Estimates from a network trained on simulations for real and hypothetical materials (not simulated directly):

HfZr₃BN₃(0001) surface in P-3m1 by an ML model of the study of adsorption in HSE06 (starting from r²SCAN+rVV10's structures) → adsorption energy of O by HSE06 -2.67 eV
monolayer GaTe on Ni(111) by ML-r²SCAN+rVV10 → unrelaxed work of separation 1.14 J/m²
SnC in F-43m by ML-DFT-r2SCAN (remark: without LO-TO splitting) → highest zone-center phonon frequency 638 cm⁻¹
Si₀.₉P₀.₁O₁.₇₆N₀.₂ in contact with 3C-SiC by ML-r²SCAN with hybrid band edges (remark: a learned potential made the glass; this method failed a lab check) → electron barrier 3.69 eV
silicon strontium oxynitride glass (Sr/(Si+Sr) = 0.26, N/(N+O) = 0.38) by an ML model of a learned potential → density 3.20 g/cm³
YNa₂(BO₃)₃ in P-3c1, Va_O⁰, O-rich conditions by ML-DFT-r2SCAN → formation energy 0.58 eV
interface between Al₃Sc(111) and BN(110) (zinc blende type) by ML-r²SCAN+rVV10 with HSE06 band edges → electron barrier 2.70 eV
Ti₃Ga₃Tc₂Rh in P4/mmm by ML-DFT-r2SCAN → predicted band gap 0.00 eV
Tl2Sn2S5 in C2/c, at 300 K by ML-DFT-r2SCAN → isotopically pure lattice thermal conductivity 0.65 W/(m K)
Pt₃Ni₂ in R-3 by ML-DFT-r2SCAN → resistivity at 300 K 13.4 μΩ cm
BaLaInTiO6 in R3 by ML-DFT-r2SCAN → static dielectric constant 35.8
RbGeH₃ in P2₁/m by ML-DFT-HSE06 → predicted band gap 3.08 eV
Si₃N₄(11-20) [P6₃/m] covered by GeO₂(10-10) [P3₁21] by ML-r²SCAN+rVV10 (remark: this method failed a lab check) → work of separation 3.43 J/m²
silicon aluminum oxynitride glass (Al/(Si+Al) = 0.26, N/(N+O) = 0.12) by ML-DFT-r2SCAN (remark: a learned potential made the glass) → predicted gap with tail states 4.14 eV
ZnSnWO₆ in P4/ncc by ML-DFT-r2SCAN → mean electron effective mass 0.90 electron masses
RbBC3ClF9 in P213 by ML-DFT-r2SCAN → bulk modulus 9.0 GPa
Cs4PaPt4Se9 in R-3m, Se on Pt's site, in the growth that favours it most by ML-r²SCAN+rVV10 with HSE06 band edges (remark: further charges may be stable) → formation energy with Fermi level in mid gap 0.74 eV
V2RuGe2 in C2/m, (510) surface by an ML model of the study of adsorption in HSE06+D4 (starting from r²SCAN's structures) → adsorption energy of F by HSE06+D4 -1.47 eV
Pd₈CuBi₂ in C2/m by ML-DFT-r2SCAN → shear modulus 29.9 GPa
Ba₄Y₂Ga₉Pt₁₂S₃ in Pm by ML-DFT-r2SCAN → formation energy -1.08 eV per atom
β-AlₓIn₁₋ₓGaO₃ (x = 0.75)/β-Al₀.₅In₀.₂₅Ga₁.₂₅O₃ heterojunction (substrate: β-Al₀.₂₅In₀.₂₅Ga₁.₅O₃(010)) by an ML model of a dielectric-dependent hybrid + SOC (remark: this method failed a lab check) → hole barrier from the first layer into the second -0.08 eV
Sr₃Ca₃In₃Bi₅ in F-43m by ML-DFT-HSE06 → predicted band gap 0.10 eV
MnGa2O4 in Fd-3m by ML-r²SCAN+U (remark: without LO-TO splitting) → highest zone-center phonon frequency 686 cm⁻¹
ZrV₂O₇ in Pa-3 by ML-r²SCAN+U → electronic permittivity 3.80